# Neural-network predictions for known or invented materials (not first-principles results)

compound & space group & method & electronic polarizability α$_{e}$ [Å³ per formula unit] \\
\hline
ThNaLiF$_{6}$ & P-3, trigonal & ML-HSE06 & 7.9 \\
AgTaAs$_{2}$O$_{8}$ & I4/m, tetragonal & ML-HSE06 & 17.2 \\
MgCoF6 & P-31c & ML-HSE06 & 7.7 \\
VCaSbO$_{6}$ & R3m, rhombohedral & ML-HSE06 & 13.8 \\
Al$_{3}$AgP$_{2}$Se$_{2}$ & P-4m2, tetragonal & ML-r2SCAN & 28.0 \\
NaCuO2 & Cmcm & ML-r2SCAN & 6.43 \\
ScCo$_{6}$Cu$_{7}$O$_{14}$ & R-3, rhombohedral & ML-HSE06 & 42.7 \\
Sc$_{2}$Te$_{5}$O$_{13}$ & P-1, triclinic & ML-r2SCAN & 37.7 \\
LiAlF4 & Cmcm & ML-r2SCAN & 3.43 \\
Cu$_{2}$Ag$_{3}$F$_{7}$ & I4/mmm, tetragonal & ML-r2SCAN+U and HSE06 & 14.2 \\
Y$_{3}$As$_{5}$O$_{12}$ & I-43m, cubic & ML-r2SCAN & 35.5 \\
NaCaBe$_{2}$In$_{2}$O$_{6}$F & Cc, monoclinic & ML-HSE06 & 14.3 \\
SrSe & P63/mmc & ML-r2SCAN & 8.7 \\
Ho3Al4Mo3S12F17 & P-1 & ML-HSE06 & 56.1 \\
Sm$_{2}$H$_{3}$P$_{3}$O$_{9}$ & Cc, monoclinic & ML-r2SCAN & 19.3 \\
Nd$_{2}$CoS$_{2}$O$_{14}$Te$_{2}$ & P-1, triclinic & ML-HSE06 & 30.0 \\
Ho$_{2}$O$_{2}$PdN$_{2}$ & P-3m1, trigonal & ML-HSE06 & 14.1 \\
CaMn2PbS4O16 & P43212 & ML-HSE06 & 27.4 \\
MgGa2Te4 & I-42m & ML-HSE06 & 37.0 \\
KRb2LiTh2F12 & No. 147 & ML-r2SCAN & 18.6 \\
Ca$_{4}$Si$_{2}$Te$_{5}$S$_{9}$ & P3, trigonal & ML-HSE06 & 84 \\
GeC & R3m & ML-HSE06 & 3.91 \\
BaV$_{2}$O$_{6}$ (barium metavanadate) & C222, orthorhombic & ML-HSE06 & 14.9 \\
NbO3 & C2/m & ML-HSE06 & 7.0 \\